Surrogate-model predictions (not first-principles results)

Within ML-r2SCAN+rVV10, Al2CTe2 (space group P-3m1, trigonal) is found to have a bulk modulus of 23 GPa.
Within ML-r²SCAN, Fe8Os8Al28Si3 (space group P2, monoclinic) is found to have a bulk modulus of 170 GPa.
ScAs3O9 (space group Cc, monoclinic) was studied in ML-r²SCAN, where its bulk modulus equals 36 GPa.
NbO(PO4) (space group C2/c, monoclinic) was studied in ML-r²SCAN, where its bulk modulus equals 87 GPa.